Rough figures, taken from calculations and perturbed at random.

The approximate PBE0 number for the (+/0) donor level above the valence band of a B–Si defect pair (B_N–Si_B) in h-BN is 2.66 eV.
For the (4+/3+) transition level above the valence band of a N–Y defect pair (N_O–Y_Hf) in monoclinic HfO2, approximate HSE06 yields about 0.29 eV.
Checked the approximate PBE0 (+/−) transition level above the valence band for a vacancy–H defect pair (V_O–H_i) in corundum (Al2O3) (remark: the atom fills the vacancy) and got 7.23 eV.
The entry for C on the N site (C_N) in AlN (remark: C_N(+4) may not be converged) records the approximate HSE06 (4+/+) transition level above the valence band as about 0.55 eV.
For the (+/0) donor level above the valence band of F on O's site next to a vacancy of O in rutile GeO2 (P42/mnm), approximate HSE06 yields about 3.80 eV.
With approximate HSE06, the (0/−) acceptor level above the valence band for a C–Mg defect pair (C_N–Mg_B) in c-BN is 2.12 eV.
If you need the (−/3−) transition level above the valence band for a Sr–H defect pair (Sr_Zr–H_i) in monoclinic ZrO2, approximate PBE0 gives about 4.81 eV.
We consider an oxygen divacancy (V_O–V_O) in hexagonal La2O3, for which the approximate PBE0 (0/−) acceptor level above the valence band is 5.27 eV.
Note on a Ta–Y defect pair (Ta_Hf–Y_Hf) in ordered Hf0.5Zr0.5O2 (Pc, ordered mixed crystal) (remark: some electrons of Ta_Hf–Y_Hf(-4) may be the host's own): (−/4−) transition level above the valence band with approximate HSE06 is 5.04 eV.
This section concerns Si on Al's site next to Si on Al's site in wurtzite AlN (P63mc), whose (2+/0) transition level above the valence band in approximate HSE06 is 4.26 eV.
